* Pt2SnS6 in C2/m, No. 12, H at an interstitial site (H_i): ML-r²SCAN+rVV10 with HSE06 band edges (remark: further charges may be stable) transition level above valence band (0/-1) 1.7 eV
* Cu2MnSiTe3S in Cm, Cu vacancy: ML-r²SCAN+rVV10 with HSE06 band edges (remark: further charges may be stable) transition level above valence band (0/-1) 0.1 eV
* BaIn2Se4 in Fddd, No. 70, N-for-Se substitution (NSe): ML-HSE06 (remark: further charges may be stable) transition level above valence band (0/-1) 0.9 eV
* Cu2HgSnSe4 in I-42m, No. 121, Hg vacancy (VHg): ML-r²SCAN with HSE06 band edges (remark: further charges may be stable) transition level above valence band (0/-1) 0.0 eV